Rough figures, taken from calculations and perturbed at random

Q: What does approximate DFT-HSE06 give for a complex of N replacing O and Ca replacing Hf in baddeleyite-type hafnium oxide?
A: The transition level above valence band (-2/-3) is 2.99 eV.

Q: What does approximate DFT-HSE06 give for a complex of S replacing O and N replacing O in beta-gallium oxide in C2/m, #12?
A: The binding energy (positive if they attract) (N_O(-1) + S_O(0) → N_O–S_O(-1)) is -0.56 eV.

Q: What does approximate DFT-HSE06 give for a complex of Sc replacing Zr and Mg replacing Zr in monoclinic zirconia in P2_1/c, #14?
A: The binding energy (positive if they attract) (Mg_Zr(-2) + Sc_Zr(-1) → Mg_Zr–Sc_Zr(-3)) is -0.54 eV.

Q: What does approximate DFT-HSE06 give for Hf on Al's site next to Zn on Al's site in alpha-Al2O3 in R-3c?
A: The transition level above valence band (+1/0) is 0.49 eV.

Task: estimate the approximate DFT-HSE06 result for a complex of the O vacancy and B replacing Si in orthorhombic disilicon dinitride oxide (Si2N2O) in Cmc2_1, #36.
Answer: binding energy (positive if they attract) (between neutral defects) 2.92 eV

Q: What does approximate DFT-HSE06 give for a complex of the O vacancy and Sr replacing La in rhombohedral lanthanum aluminate in R-3c, #167?
A: The transition level above valence band (+1/0) is 3.68 eV.

Task: estimate the approximate DFT-HSE06 result for a complex of Mg replacing Si and Al replacing Si in alpha-quartz silica in P3_221, #154.
Answer: transition level above valence band (-1/-2) 3.03 eV

Task: estimate the approximate DFT-HSE06 result for a complex of Si replacing B and C replacing B in c-boron nitride.
Answer: transition level above valence band (+2/0) 3.32 eV